Surrogate-model predictions

ML-predicted HSE run on 4H-silicon carbide, vacancy-Lu pair (V_C–Lu_C) (remark: shallow levels aren't counted) finished: (+3/+2) CTL above the VBM = 0.63 eV